Estimated by a model fitted to DFT

Task: estimate the ML-predicted HSE06 result for one Be atom in place of a host Hf atom and the Sc-on-Hf substitution on neighbouring sites in monoclinic HfO2 (remark: shallow levels aren't counted).
Answer: transition level above valence band (-1/-3) 1.81 eV

Q: What does surrogate HSE06 give for an extra Co atom between lattice sites as a nearest neighbour of the Te_Si substitutional defect in c-Si (remark: shallow levels aren't counted)?
A: The transition level for +1/0 relative to the VBM is 1.1 eV.

Q: What does ML-HSE06 give for a nearest-neighbor pair of an extra, interstitial chlorine atom and a missing carbon atom in cubic diamond (C) (remark: shallow levels aren't counted)?
A: The transition level above valence band (-1/-2) is 5.29 eV.

Task: estimate the estimated HSE06 result for the nearest-neighbour configuration of an interstitial Mn atom and an interstitial Mn atom in monoclinic Ga2O3 (remark: shallow levels aren't counted).
Answer: ε(+1/0) − E_V 3.7 eV

Q: What does ML-estimated HSE06 give for a Mg atom occupying a Si site beside an Al_C substitution in 4H-SiC (remark: shallow levels aren't counted)?
A: The ε(0/-1) above the valence band maximum is 1.45 eV.

Q: What does estimated HSE06 give for the H_i-Mn_i complex in wurtzite GaN (P63mc) (remark: shallow levels aren't counted)?
A: The +4/+3 level, VBM-referenced is 0.15 eV.

Task: estimate the estimated HSE06 result for a defect pair of a selenium-on-nitrogen substitution and interstitial vanadium in wurtzite AlN (remark: shallow levels aren't counted).
Answer: (+/0) level relative to the valence band maximum 4.61 eV

Q: What does estimated HSE06 give for a nearest-neighbor pair of interstitial Cu and Re substituting for Al in α-Al2O3 (remark: shallow levels aren't counted)?
A: The transition level above valence band (0/-1) is 6.57 eV.

Q: What does ML-HSE06 give for a complex of a La_Ti substitution and niobium at a titanium site in rutile TiO2 (P42/mnm) (remark: shallow levels aren't counted)?
A: The +1/0 thermodynamic level (from VBM) is 0.45 eV.

Task: estimate the ML-HSE06 result for the Ni_B-Si_B complex in h-BN (P63/mmc) (remark: shallow levels aren't counted).
Answer: thermodynamic charge transition level (-2/-3) from the valence band 5.46 eV

Q: What does surrogate HSE06 give for the Ge-on-Si substitution as a nearest neighbour of the P_O substitutional defect in α-quartz SiO2 (remark: shallow levels aren't counted)?
A: The transition level for 0/-1 relative to the VBM is 3.9 eV.

Task: estimate the ML-HSE06 result for the 1NN complex of one Ti atom in place of a host Zr atom with one Re atom in place of a host Zr atom in monoclinic ZrO2 (P21/c) (remark: shallow levels aren't counted).
Answer: position of the +1/0 level above the VBM 3.53 eV

Q: What does estimated HSE06 give for substitutional Bi on the Ge site and Co at an interstitial site side by side in alpha-Ge (remark: shallow levels aren't counted)?
A: The transition level above valence band (+2/0) is 0.63 eV.

Task: estimate the ML-predicted HSE06 result for substitutional Sc on the Zn sublattice beside Cu in place of one Zn atom in wurtzite ZnO (remark: shallow levels aren't counted).
Answer: +1/0 level, VBM-referenced 2.23 eV

Q: What does surrogate HSE06 give for the Be_Si-C_Si pair in ZrSiO4 (I41/amd) (remark: shallow levels aren't counted)?
A: The transition level above valence band (+1/0) is 0.97 eV.

Task: estimate the ML-estimated HSE06 result for Y on Ga's site next to Y on In's site in InGaZnO4 (P2/m) (an ordered alloy) (remark: shallow levels aren't counted).
Answer: transition level for +1/0 relative to the VBM 0.12 eV

Q: What does ML-HSE06 give for a single Sn atom replacing O in the first coordination shell of one Ta atom in place of a host Sn atom in rutile SnO2 (remark: shallow levels aren't counted)?
A: The +7/+5 level, VBM-referenced is 0.64 eV.

Task: estimate the ML-estimated HSE06 result for a complex of one Ni atom in an interstitial position and the Ca interstitial at nearest-neighbour separation in fluorite CaF2 (remark: shallow levels aren't counted).
Answer: transition level above valence band (+1/0) 8.62 eV

Task: estimate the ML-estimated HSE06 result for the Ca_La-Li_Al complex in rhombohedral LaAlO3 (remark: shallow levels aren't counted).
Answer: ε(-2/-3) referenced to the valence band edge 1.19 eV

Task: estimate the estimated HSE06 result for the nearest-neighbour configuration of substitutional Na on the In site and a single Hf atom replacing In in bixbyite In2O3 (remark: shallow levels aren't counted).
Answer: thermodynamic +1/0 level above the valence band 0.42 eV

Task: estimate the estimated HSE06 result for the Be_Hf-C_i pair in hafnon, HfSiO4 (remark: shallow levels aren't counted).
Answer: (+4/+2) level measured from the valence band maximum 0.05 eV

Q: What does ML-predicted HSE06 give for the first-neighbour pair formed by an extra K atom between lattice sites and the Cl_i defect in tungstenite (WS2) (P63/mmc) (remark: shallow levels aren't counted)?
A: The (+2/+1) level measured from the valence band maximum is 0.49 eV.

Task: estimate the ML-HSE06 result for a nearest-neighbor pair of a lithium interstitial and an oxygen atom occupying an arsenic site in zinc-blende GaAs (F-43m) (remark: shallow levels aren't counted).
Answer: position of the +2/0 level above the VBM 0.46 eV